Learned estimates of DFT results for materials that may not exist (not calculations):

Compound; Symmetry; Functional; n⊥c (λ = 589 nm)
tetragonal Ba₅Ho₈Ca₄O₂₁; I4/m, tetragonal; ML-r2SCAN+U shifted to the HSE06 gap; 1.96